# Surrogate-model predictions (not first-principles results)

At the ML-r2SCAN meta-GGA level, V₃Pt in contact with a-HfO₂ (remark: a learned potential made the glass; this method failed a lab check) shows an effective work function of 3.96 eV.
At the ML-r2SCAN meta-GGA level, monoclinic ZrTi₄Rh [C2/m] shows a bulk elastic modulus of 130 GPa.
According to ML-r²SCAN+rVV10, LaSeF (0001) on MnO (100) (remark: this method failed a lab check) has a work of separation of 0.84 J/m².
At the ML-HSE06+D3 level, InAlTeO2 [Cmc21] shows an E_form of -1.78 eV atom⁻¹.
According to ML-r²SCAN+rVV10, trigonal KAgZrCl₆ [P3̄1c] has a m_h* of 18.6 mₑ.
According to ML-HSE06 hybrid DFT, triclinic Cu₃(AsS₄)₂(100) [P1̄] (from the bulk band edges) has a VBM depth below vacuum of 6.38 eV.
According to ML-r²SCAN+rVV10, Zr3Te2S4 [Pcca] has an estimated E_g of 0.36 eV.
At the ML-r2SCAN meta-GGA level, orthorhombic RbNpSbO₆ [Imma] shows an E_form of -2.33 eV atom⁻¹.